Surrogate-model predictions for known or invented materials (not calculations).

ML-r2SCAN+U and HSE06 run on AlWO4 [C2/m, #12] finished: static dielectric constant = 19.9
ML-r2SCAN+rVV10 run on Fr5Be3SnSb7As2 [P1, #1], temperature: 300 finished: mean lattice thermal conductivity with one isotope of each element at 300 K by the Boltzmann equation in r2SCAN = 0.39 W/(m K)
ML-r2SCAN+rVV10 run on Ta(110)/Mo-terminated Mo2B(001) (remark: this method failed a lab check) finished: work of separation = 5.45 J/m²
ML-r2SCAN+U run on MnCr3O6 [P21], (10-1) surface, from the bulk band edges finished: ionization energy = 5.19 eV
ML-r2SCAN run on Tb5Ta5Si3C5 [P1, #1] finished: formation energy = -0.70 eV/atom
ML-r2SCAN run on NbAlFe2O6 [P-1, #2], neutral O vacancy, O-rich conditions finished: formation energy = 5.40 eV
ML-r2SCAN run on a-La0.5Si0.5OxNy (N/(N+O) = 0.3) (remark: a learned potential made the glass) finished: formation energy = -2.76 eV/atom
ML-r2SCAN+rVV10 run on K2Li2SeS [P4mm, #99] finished: hole mass = 1.40 m_e
ML-r2SCAN run on Ge2O(SeO4)3 [R-3c, #167] (remark: without LO-TO splitting) finished: highest zone-center phonon frequency = 1035 cm-1
ML-r2SCAN run on Mg4PuO4(OH)3·2H2O [P-1, #2] finished: bulk modulus = 66 GPa
ML-r2SCAN run on CoCu8 [P-3m1, #164] (remark: without LO-TO splitting) finished: highest zone-center phonon frequency = 265 cm-1
ML-DD-RSH-CAM run on GaBS2 [P63mc, #186], S vacancy (remark: further charges may be stable) finished: transition level above valence band (+1/0) = 0.62 eV
ML-r2SCAN run on a-Ge16S32Se43Zr9 (remark: a learned potential made the glass) finished: static dielectric constant = 8.3
ML-r2SCAN run on CaIrZnAl [C2/m] finished: shear modulus = 30.6 GPa
ML-r2SCAN run on Ca4Bi2O9 [P21/c, #14] finished: hole mass = 7.2 m_e
ML-r2SCAN run on Sc4Sb3As9O36 [R3, #146] finished: mean electron effective mass = 0.59 m_e